Approximate values from a learned model for real and hypothetical materials (not simulated directly).

formula & space group & functional & result \\
\hline
IrRuSrGe$_{2}$ & I$\bar{4}$m2 & ML-r²SCAN & ħω_p 3.85 eV \\
Ir$_{4}$MgSr$_{2}$Si$_{3}$ & P$\bar{4}$m2 & ML-r²SCAN & ħω_p 3.76 eV \\
Sr2Cu2Au & C2/m & ML-r²SCAN & ħω_p 3.46 eV \\
Fe2Pd5Pt2 & C2/m & ML-r²SCAN & ħω_p 4.46 eV \\
BiSn$_{2}$Ga & P4/mmm & ML-r2SCAN+rVV10 & ħω_p 8.96 eV \\
IrAcGe & Pnma & ML-r2SCAN, from the Fermi surface & mean intraband plasma frequency 2.55 eV \\
Al$_{5}$Ru$_{4}$Mn & P4/mmm & ML-r²SCAN & ħω_p 4.92 eV \\
TaCrSi & Pnma & ML-r²SCAN & ħω_p 1.85 eV \\
ZnCa$_{2}$Sr & Cmcm & ML-r²SCAN & ħω_p 2.90 eV \\
C15 Ir$_{2}$Nd & - & ML-r²SCAN & ħω_p 2.49 eV \\
La2Er2Mg2InAl & P4mm & ML-r²SCAN & ħω_p 2.67 eV \\
LaScCu2Si4Ag2 & #166 & ML-r²SCAN & ħω_p 3.71 eV \\